Machine-learning estimates, not calculations

Task: estimate the ML-r2SCAN result for the Li_Y-V_Y pair [-5] in Y2O3 (bixbyite).
Answer: long-range migration barrier 1.97 eV